Values estimated by a neural network for materials that may not exist (not first-principles results):

ML-PBEsol run on Cu4RhY (No. 65) finished: enthalpy of formation = -0.30 eV/atom
ML-r2SCAN run on Sn5Rh3Ca2 (No. 36) finished: enthalpy of formation = -0.64 eV/atom
ML-r²SCAN+rVV10 run on Ba2RuAgN (P4/mmm) finished: enthalpy of formation = -0.39 eV/atom
ML-r2SCAN run on LiCs2AsO4 (No. 36) finished: enthalpy of formation = -1.94 eV/atom